Surrogate-model predictions

Fe3Al2Si4(010) [Cmcm] grown on NbPd3(101) [I4/mmm] by surrogate r²SCAN+rVV10 -> W_sep 4.44 J m-2
Ag(001) on Y-ended YB2(11−21) (aluminium diboride structure) by surrogate r²SCAN+rVV10 (remark: this method has passed no lab check, and failed one on pairs that react) -> W_sep 1.93 J m-2